- N8 Ta1 Zr6 (space group Fm-3m, cubic): ML-r²SCAN average linear thermal expansivity at T = 300 K 7 ppm/K
- Al15 La8 Ni24 Ti1 (space group Cmm2, orthorhombic): ML-r²SCAN rigidity modulus 51 GPa
- C3 K2 O13 Sr2 Tm2 (space group Pmn2<sub>1</sub>, orthorhombic): ML-r²SCAN optical dielectric constant 2.9
- As3 Au1 Ge1 Sb1 (space group Cm, monoclinic): ML-r²SCAN bulk modulus 58 GPa